Estimated by a model fitted to DFT

{"compound": "TiN(001) coating on rock salt-type TiC(001)", "method": "ML-predicted r2SCAN+rVV10", "remark": "this method has passed no lab check, and failed one on pairs that react", "work of separation (WoS) [J/m2]": 1.36}
{"compound": "Hf2S(0001) [P63/mmc]/MnPS3(001) [C2/m]", "method": "ML-predicted r2SCAN+rVV10", "remark": "this method failed a lab check: work of separation", "work of interfacial separation [J/m2]": 3.07}
{"compound": "F-43m BeS(110) on Fd-3m Bi2Sn2O7(110)", "method": "ML-predicted r2SCAN+rVV10", "work of interfacial separation [J/m2]": 0.64}
{"compound": "InBi(102) [P4/nmm]/As2Te3(201) [C2/m]", "method": "ML-predicted r2SCAN+rVV10", "remark": "this method failed a lab check: work of separation", "work of interfacial separation [J/m2]": 0.32}
{"compound": "I4/mcm Nb5Si3(110) on Pm-3m YZn(111)", "method": "ML-predicted r2SCAN+rVV10", "work of interfacial separation [J/m2]": 3.16}
{"compound": "MgTe(10-10) [P63mc]/BaGeF6(10-10) [R-3m]", "method": "ML-predicted r2SCAN+rVV10", "work of interfacial separation [J/m2]": 0.37}
{"compound": "Sr(10-10) [P63/mmc]/SiC(110) [F-43m]", "method": "ML-predicted r2SCAN+rVV10", "remark": "this method failed a lab check: work of separation", "work of interfacial separation [J/m2]": 2.04}
{"compound": "V2AlC(0001) [P63/mmc]/Ti3SiC2(0001) [P63/mmc]", "method": "ML-predicted r2SCAN+rVV10", "work of interfacial separation [J/m2]": 4.97}